ML estimates for possibly hypothetical materials (not simulated directly):

We ran ML-r2SCAN on ZrS (space group Fm3̄m) and found that its modulus of rigidity is 43.3 GPa.